Properties predicted by machine learning for possibly hypothetical materials (not simulated directly).

| formula | space group | case | functional | remark | result |
|---|---|---|---|---|---|
| BaEr2Se4 | #62 | - | ML-r2SCAN and r2SCAN+rVV10 | - | static dielectric constant ε_0 14.3 |
| Sr2Ca2Sb3 | #1 | at 300 K | ML-r2SCAN+rVV10 | - | monoisotopic lattice thermal conductivity 1.37 W/(m K) |
| non-crystalline Si-B-Ca-O-N (cation ratio Si:B:Ca = 70:23:7, N/(N+O) = 0.26) | - | - | ML-r2SCAN+rVV10 | a learned potential made the glass | density (d) 2.39 g/cm3 |
| C10H15As5Cu2FeI2 | #2 | - | ML-r2SCAN+rVV10 | - | ΔH_f -0.04 eV per atom |
| Li3AgSe2 | #72 | - | ML-DFT (r2SCAN) | - | ε_elec from r2SCAN 4.93 |
| Mg3ZnO4 | Cm | Co on Zn's site | ML-r2SCAN with HSE06 band edges | further charges may be stable | transition level ε(0/1+) measured from the VBM 1.80 eV |
| non-crystalline SiZnOx (Si:Zn = 75:25) | - | - | ML-DFT (r2SCAN) | a learned potential made the glass | static relative permittivity ε_r 5.19 |
| CaScB12 | #123 | - | ML-DFT (r2SCAN) | - | estimated band gap E_g 0.00 eV |
| rhombohedral RbLuO2(10-14) on orthorhombic KO(111), lattice match 2 | - | - | ML-r2SCAN+rVV10 with HSE06 band edges | - | barrier height for holes going from RbLuO2 to KO -0.77 eV |
| RbNaO | #129 | - | ML-DFT (r2SCAN) | - | estimated band gap E_g 2.84 eV |
| scheelite ytterbium phosphate(114) | - | - | ML-DFT (r2SCAN) | - | ionization potential 7.21 eV |
| Ti3Au/AlGaAs2(001) stack | - | - | ML-r2SCAN with HSE06 band edges | this method failed a lab check | electron barrier height 0.79 eV |
| PdTe2 on In2AsP(001) | - | - | ML-r2SCAN with HSE06 band edges | this method failed a lab check | electron barrier height 0.06 eV |
| La2SiCl2 | #164 | - | ML-r2SCAN+rVV10 | - | electron band mass 0.39 mₑ |
| Au3Cu on Cd2SeTe(110) | - | - | ML-r2SCAN with HSE06 band edges | this method failed a lab check | electron barrier height 0.09 eV |
| Rb2Ge4O9 | #176 | - | ML-DFT (r2SCAN) | - | ΔH_f -1.92 eV per atom |
| Ti2VN3 | P2/c | (011) surface | an ML model of the study of adsorption in HSE06 (starting from r2SCAN's structures) | - | E_ads(H) from HSE06 -0.06 eV |
| Ca6Al4CoPd2Pt2 | C2/m | - | ML-DFT (r2SCAN) | - | plasma frequency 2.85 eV |
| La3TeO8 | #3 | at 300 K | ML-r2SCAN+U | - | monoisotopic lattice thermal conductivity 2.70 W/(m K) |
| amorphous Ti0.9Ta0.1O2.05/GaN interface | - | - | ML-r2SCAN with hybrid band edges | a learned potential made the glass; this method failed a lab check | barrier height for electrons going from GaN to Ti0.9Ta0.1O2.05 0.66 eV |
| InGaAs (In content 50%)/AlSb heterojunction on GaAs0.375Sb0.625(001) | - | - | ML-HSE06 + spin-orbit coupling | this method failed a lab check | barrier height for electrons going from In0.5Ga0.5As to AlSb 0.95 eV |
| LaInBiPd | #129 | - | ML-r2SCAN+rVV10 | - | modulus of elasticity in shear 25.9 GPa |
| a-Ni–Ta–Cu–B (57 at.% Ni, 16 at.% Ta, 15 at.% Cu and 12 at.% B) | - | - | ML-DFT (r2SCAN) | a learned potential made the glass | formation energy E_f -0.10 eV per atom |
| hexagonal Ti(10-10) deposited on orthorhombic Sb2S3(101) | - | - | ML-r2SCAN+rVV10 with HSE06 band edges | this method failed a lab check | electron barrier height 0.66 eV |